Estimated by a model fitted to DFT

F-43m CdS(110) on Pnma Sb2Se3(100) by ML-predicted r2SCAN+rVV10 => work of separation (WoS) 0.34 J/m^2
I41/amd YSi2(001) on Cmcm ScGe(010) by ML-predicted r2SCAN+rVV10 => work of separation (WoS) 2.22 J/m^2
film of BaPdS2(110) on CuInS2(101) by ML-predicted r2SCAN+rVV10 => work of separation (WoS) 0.61 J/m^2
film of hexagonal YSi2(10-11) on monoclinic MoO2(010) by ML-predicted r2SCAN+rVV10 => work of separation (WoS) 1.52 J/m^2
Ga(010) deposited on polar orthorhombic hafnia-type HfO2(100) by ML-predicted r2SCAN+rVV10 (remark: this method failed a lab check: a work of adhesion's change between two substrates) => interfacial cleavage energy 0.92 J/m^2
film of Pt(111) on RbLaS2(0001) by ML-predicted r2SCAN+rVV10 (remark: this method failed a lab check: work of separation) => work of separation (WoS) 0.43 J/m^2
film of SrMoO4(001) on Rb2PtC2(10-10) by ML-predicted r2SCAN+rVV10 => work of separation (WoS) 0.37 J/m^2
film of RbSmO2(0001) on Ba2CaWO6(101) by ML-predicted r2SCAN+rVV10 => work of separation (WoS) 0.96 J/m^2
Ga(010) on Si-ended Mo3Si(110) (A15 structure) by ML-predicted r2SCAN+rVV10 (remark: this method has passed no lab check, and failed one on pairs that react) => interfacial cleavage energy 2.02 J/m^2
film of MgCu2(100) on BaSe(100) by ML-predicted r2SCAN+rVV10 (remark: this method failed a lab check: work of separation) => work of separation (WoS) 1.17 J/m^2
film of ZrW2(100) on Sr2B2O5(001) by ML-predicted r2SCAN+rVV10 (remark: this method failed a lab check: work of separation) => work of separation (WoS) 1.6 J/m^2
film of KHgF3(110) on NaCl(110) by ML-predicted r2SCAN+rVV10 => work of separation (WoS) 0.62 J/m^2